Estimated by a model fitted to DFT

Crystal, Space group, System, Functional, Result
monoclinic HfO2, P21/c, Fe_i interstitial beside a Nb atom occupying a Hf site, ML-estimated HSE06, equilibrium binding energy at mid-gap -0.13 eV
diamond cubic Si, Fd-3m, interstitial O paired with interstitial O, ML-HSE06, "complex binding energy, O_i(0) + O_i(0) → O_i–O_i(0) 0.64 eV"